Estimates from a network trained on simulations for possibly hypothetical materials (not calculations):

| compound | functional | unrelaxed interfacial cleavage energy [J/m^2] |
|---|---|---|
| monolayer SnSe on PdBi2 | ML-r2SCAN+rVV10 | 0.46 |